Q: What does ML-r²SCAN give for BaMg2As2 (P-3m1)?
A: The shear modulus is 36.6 GPa.

Q: What does ML-r2SCAN+rVV10 give for Mg2Cd2SiHgPSe6 (P-1)?
A: The shear modulus is 13.2 GPa.